Estimates, from a fitted model

For each compound: ML-estimated c lattice parameter [Å]; ML-estimated Debye temperature [K]; ML-estimated formation enthalpy [eV/atom]
Mg3Nb2NiO9 (P-3m1), 9.34 591 -2.8
KNi3H6Se2O14 (R-3m), 17.21 371 -1.1
TlCr0.2In0.8Te2.04 (I4/mcm), 9.23 133 -0.38
NaYGa4 (P-6m2), 7.10 313 -0.44
La5Eu3Br (P63/mcm), 8.53 136 -0.43
DyInPd (P-62m), 3.622 214 -0.9
Li2CeSi3O9 (P63/m), 7.85 533 -3.2
SmCCo2 (P6222), 7.43 355 -0.35
Si2C (I4/mmm), 13.72 873 -0.06
Ag3SeI (R3), 9.88 136 -0.19
Rb2CuF4 (I4/mmm), 12.42 252 -2.6
YbSmGa (I4/mmm), 9.97 193 -0.47
BNi4Sm0.85Y0.15 (P6/mmm), 7.70 423 -0.45
Sm2Cd3Ag9P7 (P-6), 4.969 231 -0.35
LiYP2O6Cl2 (I-42d), 7.99 402 -2.8
Al0.81Sc0.19N (P63mc), 7.09 813 -1.7
NaCaAs (P-62m), 4.629 332 -1.0
LiAl2NaSe4 (I-42d), 10.32 232 -1.3
BaNi3Ge (P4/nmm), 9.23 226 -0.37
Na2VHO5 (P4/nmm), 8.41 377 -2.0
Ca3Ni2C2N3 (I4/mmm), 10.90 414 -0.60
SnDyB (P63mc), 6.62 342 -0.63
SiCa6S8 (P63mc), 8.42 372 -2.1
BaSiPd3 (I41md), 9.14 206 -0.72